Zn0.25Cd0.75S0.5Te0.5/InAs1−xPx (x = 0.875) interface grown on GaSb(001)
functional: ML-HSE06 with spin–orbit coupling
remark: this method failed a lab check
VBM of Zn0.25Cd0.75S0.5Te0.5 relative to InAs0.125P0.875: -0.2 eV